# Output of a DFT surrogate for possibly hypothetical materials (not simulated directly)

ML-r2SCAN+rVV10 predicts that Pt(111) deposited on BaNb$_4$O$_6$(001) (remark: this method failed a lab check) has a work of separation of 2.16 J/m².

ML-r2SCAN+rVV10 predicts that P63/mmc Ta2AlC(0001) on Ibam SiSe2(010) (remark: this method failed a lab check) has a work of separation of 2.41 J/m².

ML-r2SCAN+rVV10 predicts that SrCaGe(100) deposited on CuInSe$_2$(101) (remark: this method failed a lab check) has a work of separation of 1.42 J/m².

ML-r2SCAN+rVV10 gives AuSn$_4$(010) deposited on ZrSe$_2$(0001) (remark: this method failed a lab check) a work of separation of 0.45 J/m².

ML-r2SCAN+rVV10 predicts that Pnma SrHfO3(001) on P4/mmm NbIr(110), fit 3 (remark: this method failed a lab check) has a work of separation of 2.62 J/m².

ML-r2SCAN+rVV10 gives SiO$_2$(101) [I-42d] deposited on YNbO$_4$(010) (remark: this method failed a lab check) a work of separation of 2.05 J/m².

ML-r2SCAN+rVV10 gives Fe$_3$Al(100) deposited on ZnGa$_2$O$_4$(100) (remark: this method failed a lab check) a work of separation of 2.78 J/m².

ML-r2SCAN+rVV10 predicts that Pt$_3$Ge$_2$(100) deposited on cubic ZrO$_2$(111) (remark: this method failed a lab check) has a work of separation of 1.09 J/m².

ML-r2SCAN+rVV10 predicts that BiOCl(001) deposited on SrCaGe(101) (remark: this method failed a lab check) has a work of separation of 0.72 J/m².

ML-r2SCAN+rVV10 predicts that Fm-3m CoSi2(111) on Pnna GeAsSe(001) (remark: this method failed a lab check) has a work of separation of 0.51 J/m².

ML-r2SCAN+rVV10 predicts that Fm-3m HfO2(111) on P4/nmm LaOF(001) (remark: this method failed a lab check) has a work of separation of 1.89 J/m².

ML-r2SCAN+rVV10 predicts that RuP$_2$(101) deposited on CdTe(110) (remark: this method failed a lab check) has a work of separation of 1.02 J/m².

ML-r2SCAN+rVV10 predicts that NbSb$_2$(20-1) deposited on PdCu$_3$(110) (remark: this method failed a lab check) has a work of separation of 2.40 J/m².

ML-r2SCAN+rVV10 predicts that Ag(111) deposited on Co$_2$AlSi$_2$(0001) (remark: this method failed a lab check) has a work of separation of 2.20 J/m².

ML-r2SCAN+rVV10 gives ZnSiN$_2$(100) deposited on InGaZnO$_4$(11-20) (remark: this method failed a lab check) a work of separation of 2.18 J/m².

ML-r2SCAN+rVV10 predicts that Nb(110) deposited on KN$_3$(001) (remark: this method failed a lab check) has a work of separation of 2.80 J/m².

ML-r2SCAN+rVV10 gives LiZn(111) deposited on MgH$_2$(100) (remark: this method failed a lab check) a work of separation of 0.65 J/m².

ML-r2SCAN+rVV10 gives YCo$_5$(10-10) deposited on Dy$_2$O$_3$(110) (remark: this method failed a lab check) a work of separation of 1.94 J/m².

ML-r2SCAN+rVV10 predicts that Fm-3m PbS(111) on P-3m1 Hf2N2S(0001) (remark: this method failed a lab check) has a work of separation of 0.32 J/m².

ML-r2SCAN+rVV10 gives Au(110) deposited on Sc$_2$S$_3$(001) (remark: this method failed a lab check) a work of separation of 1.06 J/m².

ML-r2SCAN+rVV10 gives P4/mmm TiAlN2(001) [rock salt (100)] on I-42d CaGeN2(100) (remark: this method failed a lab check) a work of separation of 2.68 J/m².

ML-r2SCAN+rVV10 predicts that C2/c SrSiO3(10-1) on Pbcn FeAl3Si2(110) (remark: this method failed a lab check) has a work of separation of 1.04 J/m².

ML-r2SCAN+rVV10 predicts that CsGeI$_3$(11-20) deposited on KHoS$_2$(10-14) (remark: this method failed a lab check) has a work of separation of 0.21 J/m².

ML-r2SCAN+rVV10 predicts that BaGeF$_6$(11-20) deposited on ZrSe$_3$(001) (remark: this method failed a lab check) has a work of separation of 0.26 J/m².

ML-r2SCAN+rVV10 predicts that TaMoN(001) deposited on Ti$_3$AlC(100) (remark: this method failed a lab check) has a work of separation of 3.53 J/m².

ML-r2SCAN+rVV10 predicts that RbI(110) deposited on Cu$_3$TaTe$_4$(110) (remark: this method failed a lab check) has a work of separation of 0.48 J/m².

ML-r2SCAN+rVV10 predicts that LiGa(110) deposited on ZnSiO$_3$(100), fit 2 (remark: this method failed a lab check) has a work of separation of 1.68 J/m².

ML-r2SCAN+rVV10 predicts that RuO$_2$(110) deposited on SnF$_3$(100) (remark: this method failed a lab check) has a work of separation of 0.88 J/m².

ML-r2SCAN+rVV10 predicts that Fm-3m PaN(111) on R-3 CaPdF6(01-12) (remark: this method failed a lab check) has a work of separation of 6.64 J/m².

ML-r2SCAN+rVV10 gives YIr$_2$(111) deposited on Cu$_2$HgSiS$_4$(010) (remark: this method failed a lab check) a work of separation of 2.36 J/m².

ML-r2SCAN+rVV10 predicts that Ni$_2$Si(101) deposited on Bi$_2$S$_3$(100) (remark: this method failed a lab check) has a work of separation of 1.31 J/m².

ML-r2SCAN+rVV10 gives I41/amd Sn(101) on Pmmn Cu3Sn(100) (remark: this method failed a lab check) a work of separation of 1.47 J/m².